Surrogate-model predictions

[estimated r2SCAN] wurtzite AlN, Pt in interstitial configuration, q = +1: migration barrier = 1.13 eV
[ML-predicted HSE06] bulk 2H-WSe2, substitutional Si on the W site and a single Sn atom replacing W on neighbouring sites: binding energy with the Fermi level at mid-gap = 0.05 eV
[ML-predicted HSE06] α-Al2O3 in R-3c, complex of substitutional F on the O sublattice and Sr at an Al site (remark: shallow levels aren't counted): transition level below conduction band (+1/0) = 7.33 eV
[estimated HSE06] diamond, first-neighbour pair formed by O on the C sublattice and Zn on the C sublattice: binding energy (positive if they attract) (Fermi level at the valence band's top) = 3.48 eV